Zn4Ge (Fmm2) by ML-r2SCAN, quasi-harmonic to first order → mean linear thermal expansion at 300 K by r2SCAN 25 10⁻⁶/K
Nb2InSn2C3 (Pmn21) by ML-DFT (r2SCAN) → mean linear thermal expansion at 300 K 9 ppm/K
SrNi2Ga5 (Immm) by ML-r2SCAN, quasi-harmonic to first order → mean linear thermal expansion at 300 K by r2SCAN 15 10⁻⁶/K
Ga4SiC4 (#186) by ML-r2SCAN, quasi-harmonic to first order → mean linear thermal expansion at 300 K by r2SCAN 5 10⁻⁶/K
Ti-Rh compound TiRh3 (#225) by ML-DFT (r2SCAN) → mean linear thermal expansion at 300 K 9 ppm/K
manganese germanide (MnGe6) (#63) by ML-DFT (r2SCAN) → mean linear thermal expansion at 300 K 15 ppm/K
Th3PaC4 (R-3m) by ML-DFT (r2SCAN) → mean linear thermal expansion at 300 K 8 ppm/K
zirconium aluminum carbide (Zr2Al4C5) (#166) by ML-r2SCAN, quasi-harmonic to first order → mean linear thermal expansion at 300 K by r2SCAN 6 10⁻⁶/K